tetragonal Al<sub>3</sub>AsP<sub>2</sub> (I-4m2) by ML-r²SCAN+rVV10 => cohesive energy E<sub>c</sub> 4.26 eV per atom
orthorhombic La<sub>9</sub>Ge<sub>12</sub>Ir<sub>8</sub>Au<sub>4</sub> (Imm2) by ML-DFT-r2SCAN => cohesive energy E<sub>c</sub> 5.52 eV per atom
hexagonal GdErH<sub>2</sub>Br<sub>4</sub> (P-6m2) by ML-r²SCAN+rVV10 => cohesive energy E<sub>c</sub> 4.18 eV per atom
NaSrCoH6 (F-43m) by ML-DFT-r2SCAN => cohesive energy E<sub>c</sub> 2.85 eV per atom
orthorhombic AlRuGe (Ima2) by ML-DFT-r2SCAN => cohesive energy E<sub>c</sub> 5.00 eV per atom
triclinic ScSn<sub>4</sub>GeP<sub>2</sub>S<sub>12</sub> (P1) by ML-r²SCAN+rVV10 => cohesive energy E<sub>c</sub> 3.87 eV per atom
Ba7CuSnAs14P8 (P-1) by ML-r²SCAN+rVV10 => cohesive energy E<sub>c</sub> 3.82 eV per atom
monoclinic Cu<sub>7</sub>Mo<sub>4</sub>N<sub>2</sub>O<sub>11</sub> (C2/m) by ML-DFT-r2SCAN => cohesive energy E<sub>c</sub> 5.00 eV per atom
monoclinic C<sub>13</sub>H<sub>10</sub>NO<sub>2</sub>P (C2) by ML-r²SCAN+rVV10 => cohesive energy E<sub>c</sub> 5.24 eV per atom
orthorhombic La<sub>6</sub>Co<sub>2</sub>Zn (Immm) by ML-DFT-r2SCAN => cohesive energy E<sub>c</sub> 3.90 eV per atom
Ca2Mg2In4Sn5 (Fmmm) by ML-DFT-r2SCAN => cohesive energy E<sub>c</sub> 2.80 eV per atom
Mg3Ta2O4 (P42/nnm) by ML-DFT-r2SCAN => cohesive energy E<sub>c</sub> 6.01 eV per atom
Bi3Se4 (C2/m) by ML-r²SCAN+rVV10 => cohesive energy E<sub>c</sub> 2.95 eV per atom
monoclinic Cs<sub>2</sub>NpO<sub>2</sub>(TeO<sub>4</sub>)<sub>2</sub> (Cc) by ML-DFT-r2SCAN => cohesive energy E<sub>c</sub> 4.41 eV per atom
SiPtAl (P-62m) by ML-DFT-r2SCAN => cohesive energy E<sub>c</sub> 5.35 eV per atom
orthorhombic CrNi<sub>2</sub>Ir (Pnma) by ML-DFT-r2SCAN => cohesive energy E<sub>c</sub> 5.01 eV per atom